{"compound": "Ba2Fe3SeSO3", "space_group": "#55", "method": "ML-r2SCAN shifted to the HSE06 gap", "birefringence value (Δn) at λ = 589 nm": 0.27}
{"compound": "SrInSi5O2N7", "space_group": "#1", "method": "ML-r2SCAN shifted to the HSE06 gap", "estimated excess of the optical onset over the energy gap [eV]": 0.495}
{"compound": "Y2NiGe4O12", "space_group": "P-1", "system": "at 300 K", "method": "ML-DFT (r2SCAN)", "κ_lat (c axis) [W m⁻¹ K⁻¹]": 4.6}
{"compound": "In2Ge2As2N", "space_group": "Pbam", "method": "ML-DFT (r2SCAN)", "12 component of the elastic stiffness tensor in Voigt notation [GPa]": 34}